Machine-learning estimates, not calculations

## ThS2 (100) (Pnma)/GaAs (110) (F-43m) stack
estimated r2SCAN+rVV10 results
work of separation: 0.64 J/m²

## film of Pt (001) on Pd2Si (0001) (Fe2P structure)
estimated r2SCAN+rVV10 results
remark: this method has passed no lab check, and failed one on pairs that react
work of separation: 3.85 J/m²

## Ta5Si3 (110) (I4/mcm)/ThRh3 (111) (Pm-3m) stack
estimated r2SCAN+rVV10 results
work of separation: 4.5 J/m²

## Pm-3m LaZn(110) on F-43m YNiBi(110)
estimated r2SCAN+rVV10 results
remark: this method failed a lab check: work of separation
work of separation: 1.95 J/m²

## NaHF2 (01-12) (R-3m)/Ca4Bi2O (001) (I4/mmm) stack
estimated r2SCAN+rVV10 results
work of separation: 0.57 J/m²

## ScSe (100) (Fm-3m)/Cu2ZnSnS4 (001) (I-4) stack
estimated r2SCAN+rVV10 results
remark: this method failed a lab check: work of separation
work of separation: 1.56 J/m²

## film of V (110) on MoO2 (010) (tugarinovite structure)
estimated r2SCAN+rVV10 results
remark: this method has passed no lab check, and failed one on pairs that react
work of separation: 4.65 J/m²

## Fm-3m Cu(111) on Fm-3m SrCl2(110)
estimated r2SCAN+rVV10 results
remark: this method failed a lab check: work of separation
work of separation: 0.46 J/m²

## ThTe (110) (Pm-3m)/SnO2 (110) (P42/mnm) stack
estimated r2SCAN+rVV10 results
remark: this method failed a lab check: work of separation
work of separation: 2.59 J/m²

## Cu (111) (Fm-3m)/Cu2SiSe3 (010) (Cc) stack
estimated r2SCAN+rVV10 results
remark: this method failed a lab check: work of separation
work of separation: 1.57 J/m²

## NbN (10-12) (P-6m2)/ZnTe (110) (F-43m) stack
estimated r2SCAN+rVV10 results
remark: this method failed a lab check: work of separation
work of separation: 2 J/m²

## SrAg5 (10-10) (P6/mmm)/MgF2 (101) (P42/mnm) stack
estimated r2SCAN+rVV10 results
remark: this method failed a lab check: work of separation
work of separation: 0.89 J/m²

## P63/mmc Hf(10-11) on P4/mmm CoPt(001)
estimated r2SCAN+rVV10 results
work of separation: 5.25 J/m²

## P63/mcm Nb5N6(0001) on Pm-3m ThTe(111)
estimated r2SCAN+rVV10 results
work of separation: 3.65 J/m²

## Ti (0001) (P63/mmc)/Zr (10-11) (P63/mmc) stack
estimated r2SCAN+rVV10 results
work of separation: 3.82 J/m²

## BiF3 (010) (Pnma)/SrAl4O7 (001) (C2/c) stack
estimated r2SCAN+rVV10 results
work of separation: 1.78 J/m²